Within ML-r²SCAN, CoIrTi₄ (space group P4/nbm, No. 125) is found to have a minimum reflectance of the dip of 51 %.
Within ML-r²SCAN, In₂LaZn₂ (space group I4/mmm, No. 139) is found to have a minimum reflectance of the dip of 55 %.
Within ML-r²SCAN, AuPdZn₄ (space group C2/c, No. 15) is found to have a minimum reflectance of the dip of 57 %.
Ca2In2Ag6Rh (space group R-3c) was studied in ML-r²SCAN, where its minimum reflectance of the dip equals 57 %.
Within ML-r²SCAN, Mn3Co4Al (space group Fmmm) is found to have a minimum reflectance of the dip of 46 %.
Within ML-r²SCAN, Hf₄LaN₆ (space group P-3m1, No. 164) is found to have a minimum reflectance of the dip of 11 %.
La2Mo2C3 (space group C2/m) was studied in ML-r²SCAN, where its minimum reflectance of the dip equals 40 %.
AuSn₂Te₃ (space group Immm, No. 71) was studied in ML-r2SCAN+rVV10, where its minimum reflectance of the dip equals 66 %.